# Properties predicted by machine learning for real and hypothetical materials (not calculations)

When a tetragonal Li2BaBi2(111) slab [P4/nmm, tetragonal] is calculated with ML-r2SCAN+rVV10, the work function is 3.55 eV. We ran ML-r²SCAN on the tin–zinc anti-site defect pair in trigonal Zn2Sn3 [P-3m1, trigonal] (charge: 0) and found that its energy to exchange two nearby atoms is 0.34 eV. We ran ML-r2SCAN+rVV10 on monoclinic W3Se10 [C2, monoclinic] (at 300 kelvin) and found that its isotopically pure lattice thermal conductivity is 4.7 W/(m K). We ran ML-r²SCAN on a neutral vacancy on the thallium sublattice in triclinic TlGaSi3O8 [P-1, triclinic] (μ_Tl at the Tl-rich limit) and found that its defect formation energy is 3.48 eV. We ran ML-r2SCAN+rVV10 with HSE06 band edges on Pd(001) deposited on AlPO4(10−12) (berlinite structure) and found that its electron barrier is 3.34 eV. When cubic Nb3Pt(110) with an orthorhombic OsSb2(010) overlayer is calculated with ML-r2SCAN+rVV10 (remark: this method failed a lab check), the work of separation is 3.44 J/m². We ran ML-r²SCAN on a triclinic Rb2SiSe3(010) slab [P-1, triclinic] and found that its ionization potential is 4.22 eV. When orthorhombic Ti4CO [Pnc2, orthorhombic] is calculated with ML-r²SCAN, the resistivity at 300 K is 101 μΩ cm. When titanium tantalum aluminum oxide glass (Ta/(Ti+Ta+Al) = 0.4, Al/(Ti+Ta+Al) = 0.11) is calculated with ML-r2SCAN+rVV10 (remark: a learned potential made the glass), the density is 5.65 g/cm³. When orthorhombic GeSe(100) with a cubic HoTl(110) overlayer is calculated with ML-r2SCAN+rVV10 (remark: this method failed a lab check), the work of separation is 1.34 J/m². We ran ML-HSE06 with spin–orbit coupling on the interface of Al0.1875Ga0.8125As0.25Sb0.75 with Al0.375Ga0.625As0.3125Sb0.6875, strained to ZnTe (001) (remark: this method failed a lab check) and found that its electron barrier from the first layer into the second is 0.16 eV. We ran an ML model of the study of a defect (r2SCAN+rVV10, against HSE06's band edges) on In on Ge's site in Ag2MgGeSe4 [I-4] (remark: further charges may be stable) and found that its defect's formation energy in mid-gap, under the growth that favours it is 0.49 eV. When amorphous Si24Ga5S59Se12 is calculated with ML-r2SCAN+D3 (remark: a learned potential made the glass), the formation energy is -0.49 eV/atom. When interstitial H in ZnMoO4 [P2/c] (in the growth that favours it most) is calculated with ML-r2SCAN with HSE06 band edges (remark: further charges may be stable), the formation energy with Fermi level in mid gap is -0.55 eV. We ran ML-r²SCAN on the crystalline Ru3Al–amorphous Al2O3 interface (remark: a learned potential made the glass; this method failed a lab check) and found that its effective work function is 4.68 eV. When MgS0.375Te0.625/In0.0625Al0.9375As on MgS0.0625Te0.9375(001) is calculated with ML-HSE06 with spin–orbit coupling (remark: this method failed a lab check), the hole barrier from the first layer into the second is -0.88 eV. When cubic Li2Se(111) on top of orthorhombic ZnSiN2(100) is calculated with ML-r2SCAN+rVV10 with HSE06 band edges, the valence offset (film less substrate) is 0.42 eV. We ran ML-r²SCAN on an orthorhombic Sc2SbTe(010) slab [Cmmm, orthorhombic] and found that its work function is 3.61 eV. We ran ML-r²SCAN on amorphous B48Si38P14 oxide (remark: a learned potential made the glass) and found that its static dielectric constant is 3.77. When cubic RbBr(100) on top of cubic SrO(100) is calculated with ML-r2SCAN+rVV10 with HSE06 band edges, the valence offset (film less substrate) is -1.64 eV. We ran ML-r2SCAN+rVV10 on monoclinic Li2Si2Sb2As [C2/m, monoclinic] and found that its plasma frequency is 3.49 eV. We ran ML-r²SCAN on a trigonal HfTi2N3(01-12) slab [P-3m1, trigonal] and found that its work function is 2.45 eV. When monolayer WSe2 on TiSe2 is calculated with ML-r2SCAN+rVV10 with HSE06 band edges (remark: this method failed a lab check), the electron barrier is 1.80 eV. We ran ML-r²SCAN on NbSb on amorphous HfO2 (remark: a learned potential made the glass) and found that its unrelaxed work of separation is 0.46 J/m².